crystal & space group & system & theory & remark & result \\
\hline
Ba$_3$La$_3$Hf$_4$Mg$_{14}$In$_4$ & C2/m & - & ML-r2SCAN & - & free-carrier plasma frequency 1.9 eV \\
TiN(001)–Pt$_2$Si(112) (ThH2 structure) interface & - & - & ML-r2SCAN+rVV10 & this method failed a lab check & W$_{sep}$ 1.9 J m-2 \\
niobium-titanium metallic glass (52 at.% Nb and 48 at.% Ti, 2.188 g/cm3) & - & - & ML-r2SCAN+rVV10 & a learned potential made the glass & modulus of elasticity 94 GPa \\
NaGd$_2$P$_3$ & P-3m1 & (10-10) surface plane & ML-r2SCAN+rVV10 & - & work function 3.5 eV \\
Sb(0001)–Ta$_2$O$_5$(100) (B-type pentoxide structure) interface & - & - & ML-r2SCAN+rVV10 with HSE06 band edges & - & Schottky barrier Φ$_n$ 0.6 eV \\
FePaSi$_2$O$_8$ & I-4m2 & - & ML-r2SCAN+U and HSE06 & - & total (electronic + ionic) dielectric constant 20 \\
TiVSb$_2$ & P-3m1 & neutral titanium vacancy, Ti-rich conditions & ML-r2SCAN & - & formation enthalpy 2.0 eV \\
Zr impurity in Ru at T = 850 K & - & - & ML-r2SCAN & - & grain boundary segregation free energy -0.6 eV \\
Mg2H3C3 & P63/mcm & - & ML-r2SCAN & - & predicted E$_g$ 0.2 eV \\
AgSi2 & I41/amd & - & ML-r2SCAN & - & predicted E$_g$ 0.0 eV \\
CuCd2(AsO4)2 & P-1 & (011) surface, from the bulk band edges & ML-r2SCAN & - & ionization potential (IP) 6.6 eV \\
Mo$_{10}$H$_6$F$_4$I$_2$Rh$_2$S & P-1 & - & ML-HSE06 & - & predicted E$_g$ 0.6 eV \\